Output of a DFT surrogate for real and hypothetical materials (not first-principles results):

Compound, Space group, System, Method, Result
TlSr2MnO5, P4/mmm, -, ML-r2SCAN+U, me* (∥ ab) 0.7 m0
tetragonal Ti₅ZnCu₇O₁₈, No. 111, -, ML-r2SCAN meta-GGA, sub-bandgap reflectance 0.18
cubic Ca₁₁Hf₂Tl₂Fe₂O₂₁, No. 198, at 300 K, ML-r2SCAN+U, κph 2.3 W/m-K
orthorhombic HfZr₂TiCo₂, No. 72, -, ML-r2SCAN meta-GGA, minimum unscreened plasma energy over polarizations 3.1 eV